Estimated by a model fitted to DFT

Task: estimate the ML-predicted r²SCAN+rVV10 result for Cmcm Hf3AlN(001) on P-3m1 BaMg2P2(0001) (remark: this method failed a lab check: work of separation).
Answer: ideal work of separation 1.58 J/m²

Task: estimate the ML-predicted r²SCAN+rVV10 result for a rhombohedral Ti₂O₃(0001)/cubic TbHg(100) stack.
Answer: ideal work of separation 2.87 J/m²

Q: What does ML-predicted r²SCAN+rVV10 give for a tetragonal MoSi₂(101)/hexagonal Sm(0001) stack?
A: The ideal work of separation is 3.49 J/m².

Task: estimate the ML-predicted r²SCAN+rVV10 result for a tetragonal BaNb₇O₉(001)/CsCl-type HoRh(100) stack.
Answer: ideal work of separation 2.3 J/m²

Task: estimate the ML-predicted r²SCAN+rVV10 result for a hexagonal MgB₂(101̄0)/cubic FeCo(110) stack.
Answer: ideal work of separation 4.61 J/m²

Q: What does ML-predicted r²SCAN+rVV10 give for a hexagonal Ti(101̄1)/inverse perovskite Ti₃AlN(111) stack?
A: The ideal work of separation is 4.93 J/m².

Task: estimate the ML-predicted r²SCAN+rVV10 result for a cubic Fe₃O₄(110)/face-centered cubic Pt(110) stack.
Answer: ideal work of separation 2.7 J/m²

Q: What does ML-predicted r²SCAN+rVV10 give for Ti-ended TiB₂(0001) (aluminium diboride type) covered by Ce(001) (remark: this method has passed no lab check, and failed one on pairs that react)?
A: The ideal work of separation is 3.04 J/m².

Q: What does ML-predicted r²SCAN+rVV10 give for an orthorhombic CoB(001)/orthorhombic SrCaSi(101) stack (remark: this method failed a lab check: work of separation)?
A: The ideal work of separation is 2.65 J/m².

Task: estimate the ML-predicted r²SCAN+rVV10 result for an α-GaGeTe(0001)/cubic BAs(111)B stack.
Answer: ideal work of separation 0.32 J/m²

Task: estimate the ML-predicted r²SCAN+rVV10 result for a cubic FeNi₃(111)/L12 ThRh₃(111) stack.
Answer: ideal work of separation 3.75 J/m²

Q: What does ML-predicted r²SCAN+rVV10 give for a cubic NiAl(110)/orthorhombic CaZrO₃(001) stack (remark: this method failed a lab check: work of separation)?
A: The ideal work of separation is 1.36 J/m².

Q: What does ML-predicted r²SCAN+rVV10 give for Fm-3m CaF2(110) on Fm-3m Cs2PbCl6(110)?
A: The ideal work of separation is 0.19 J/m².

Task: estimate the ML-predicted r²SCAN+rVV10 result for a hexagonal Nb₂AlC(101̄0)/orthorhombic V₆Si₅(011) stack.
Answer: ideal work of separation 2.77 J/m²

Q: What does ML-predicted r²SCAN+rVV10 give for a monoclinic As₂Te₃(001)/rhombohedral KSmS₂(0001) stack?
A: The ideal work of separation is 0.28 J/m².

Q: What does ML-predicted r²SCAN+rVV10 give for MgCO₃(101̄4) (calcite type) covered by Pb(111) (remark: this method failed a lab check: a work of adhesion's change between two substrates)?
A: The ideal work of separation is 0.33 J/m².

Task: estimate the ML-predicted r²SCAN+rVV10 result for a body-centered cubic Li(111)/face-centered cubic Th(111) stack.
Answer: ideal work of separation 1.29 J/m²

Q: What does ML-predicted r²SCAN+rVV10 give for a hexagonal SrAgP(101̄2)/hexagonal LaSeF(101̄2) stack?
A: The ideal work of separation is 1.58 J/m².

Q: What does ML-predicted r²SCAN+rVV10 give for Pm-3m VRh3(111) on Im-3m Nb(110)?
A: The ideal work of separation is 5.06 J/m².

Q: What does ML-predicted r²SCAN+rVV10 give for B₂O₃(011̄1) (trigonal boria type) covered by Os(0001) (remark: this method failed a lab check: a work of adhesion's change between two substrates)?
A: The ideal work of separation is 0.53 J/m².

Task: estimate the ML-predicted r²SCAN+rVV10 result for a monoclinic Ni₃Sn₄(100)/rhombohedral Ba₂NF(101̄4) stack (remark: this method failed a lab check: work of separation).
Answer: ideal work of separation 1.79 J/m²

Q: What does ML-predicted r²SCAN+rVV10 give for a cubic PrN(100)/tetragonal Cu₂ZnSnSe₄(001) stack?
A: The ideal work of separation is 1.31 J/m².

Q: What does ML-predicted r²SCAN+rVV10 give for a tetragonal Sn(100)/cubic PbS(100) stack (remark: this method failed a lab check: work of separation)?
A: The ideal work of separation is 0.53 J/m².

Task: estimate the ML-predicted r²SCAN+rVV10 result for a cubic LaS(100)/cubic Si(110) stack (remark: this method failed a lab check: work of separation).
Answer: ideal work of separation 1.8 J/m²